Surrogate-model predictions

Br on O's site next to Ca on Hf's site in HfO2 (Pca21) was studied in ML-estimated hybrid DFT (HSE06) (remark: shallow levels aren't counted), where its E(-1/-3) - E_VBM equals 5.49 eV.
A pair made of a beryllium atom occupying a silicon lattice site and a nitrogen interstitial defect (Be_Si–Nᵢ) in 4H-silicon carbide was studied in ML-estimated hybrid DFT (HSE06) (remark: shallow levels aren't counted), where its E(0/-1) - E_VBM equals 1.41 eV.